Properties predicted by machine learning for real and hypothetical materials (not simulated directly).

ML-r²SCAN+U+rVV10 run on TlMo2O2Cl7 (P-1, no. 2) finished: hole effective mass = 7 m_0